## PbI₂(0001) [4H polytype] with a La₂O₂S(0001) overlayer
ML-r2SCAN+rVV10 with HSE06 band edges results
valence-band edge of La₂O₂S above that of PbI₂: 1.02 eV

## AgI(110) with a trigonal Si₃N₄(101̄0) overlayer, coincidence cell 3
ML-r2SCAN+rVV10 with HSE06 band edges results
valence-band edge of Si₃N₄ above that of AgI: -1.12 eV

## Bi₂SiO₅(100) with a PbClF(001) overlayer
ML-r2SCAN+rVV10 with HSE06 band edges results
valence-band edge of PbClF above that of Bi₂SiO₅: 0.20 eV

## tetragonal ZrO₂(100) with an YFeO₃(110) overlayer
ML-r2SCAN+rVV10 with HSE06 band edges results
valence-band edge of YFeO₃ above that of ZrO₂: 0.45 eV

## Xe(110) with a HfS₃(001) overlayer
ML-r2SCAN+rVV10 with HSE06 band edges results
valence-band edge of HfS₃ above that of Xe: 1.42 eV

## hexagonal Si₃N₄(101̄0) with a Bi₂GeO₅(100) overlayer
ML-r2SCAN+rVV10 with HSE06 band edges results
valence-band edge of Bi₂GeO₅ above that of Si₃N₄: -0.93 eV

## Fd-3m La2Hf2O7(110) on Fd-3m Si(100), fit 2
ML-r2SCAN+rVV10 with HSE06 band edges results
valence-band edge of La₂Hf₂O₇ above that of Si: -3.32 eV

## PrAlO₃(101̄4) with an AlTaO₄(010) overlayer
ML-r2SCAN+rVV10 with HSE06 band edges results
remark: 4f levels left out
valence-band edge of AlTaO₄ above that of PrAlO₃: 0.04 eV

## monoclinic Al₂O₃(100) with a KDyS₂(101̄4) overlayer
ML-r2SCAN+rVV10 with HSE06 band edges results
remark: 4f levels left out
valence-band edge of KDyS₂ above that of Al₂O₃: 2.30 eV

## orthorhombic BaTiO₃(010) with a LiI(100) overlayer
ML-r2SCAN+rVV10 with HSE06 band edges results
valence-band edge of LiI above that of BaTiO₃: 1.60 eV

## F-43m BAs(110) on Pnma GdScO3(110)
ML-r2SCAN+rVV10 with HSE06 band edges results
remark: 4f levels left out
valence-band edge of BAs above that of GdScO₃: 3.68 eV

## Si(111) with a KSmS₂(101̄4) overlayer
ML-r2SCAN+rVV10 with HSE06 band edges results
remark: 4f levels left out
valence-band edge of KSmS₂ above that of Si: -2.01 eV

## I4mm Pb2ZrTiO6(100) [perovskite (110)] on F-43m CdTe(110)
ML-r2SCAN+rVV10 with HSE06 band edges results
valence-band edge of Pb₂ZrTiO₆ above that of CdTe: -1.61 eV

## BeS(100) with an AuI(001) overlayer
ML-r2SCAN+rVV10 with HSE06 band edges results
valence-band edge of AuI above that of BeS: 0.82 eV

## K₂S₃(100) with a BaSnF₆(101̄0) overlayer, coincidence cell 2
ML-r2SCAN+rVV10 with HSE06 band edges results
valence-band edge of BaSnF₆ above that of K₂S₃: -5.72 eV

## MoSe₂(0001) with a LiI(110) overlayer
ML-r2SCAN+rVV10 with HSE06 band edges results
valence-band edge of LiI above that of MoSe₂: -0.90 eV

## MgWO₄(010) with a cubic C(111) overlayer
ML-r2SCAN+rVV10 with HSE06 band edges results
valence-band edge of C above that of MgWO₄: 2.44 eV

## TaRuSb(110) with a Ba₃MgNb₂O₉(112̄0) overlayer
ML-r2SCAN+rVV10 with HSE06 band edges results
valence-band edge of Ba₃MgNb₂O₉ above that of TaRuSb: -3.59 eV

## P63mc AlN(10-10) on Pbcn CaB2O4(001)
ML-r2SCAN+rVV10 with HSE06 band edges results
valence-band edge of AlN above that of CaB₂O₄: 1.72 eV

## Ag₂O(110) with a NaO(101̄0) overlayer
ML-r2SCAN+rVV10 with HSE06 band edges results
valence-band edge of NaO above that of Ag₂O: -0.64 eV

## AlGa₃N₄(010) [wurtzite (11-20)] with a Cu₃TaSe₄(100) overlayer
ML-r2SCAN+rVV10 with HSE06 band edges results
valence-band edge of Cu₃TaSe₄ above that of AlGa₃N₄: 0.43 eV

## Sb₂TeSe₂(0001) with a TmN(100) overlayer
ML-r2SCAN+rVV10 with HSE06 band edges results
remark: 4f levels left out
valence-band edge of TmN above that of Sb₂TeSe₂: 0.52 eV

## MgF₂(101) with an IrP₃(100) overlayer
ML-r2SCAN+rVV10 with HSE06 band edges results
valence-band edge of IrP₃ above that of MgF₂: 5.67 eV

## P63/m Ca5P3O12F(0001) on R-3m NiCl2(0001)
ML-r2SCAN+rVV10 with HSE06 band edges results
valence-band edge of Ca₅P₃O₁₂F above that of NiCl₂: 0.99 eV